crystal & space group & method & result \\
\hline
K$_{3}$LuCl$_{6}$ (potassium lutetium chloride) & R-3, no. 148 & ML-r²SCAN+rVV10 & electron effective mass along [001] 0.58 m_e \\
Ni-Pd-Ga compound NiPdGa & P4/nmm, no. 129 & ML-r²SCAN & net spin moment 0.000 μ_B/atom \\
Sc-Ti-Ag compound Sc$_{3}$TiAg$_{2}$ & Amm2, no. 38 & ML-r²SCAN & minimum principal-axis bare plasma energy ħω_p,min 1.87 eV \\
C$_{6}$H$_{3}$ClF$_{3}$NO & P2$_{1}$/c, no. 14 & ML-r²SCAN+rVV10 shifted to the HSE06 gap & lowest photon energy with direct absorption coefficient α$_{dir}$ ≥ 10 μm⁻¹ 4.38 eV \\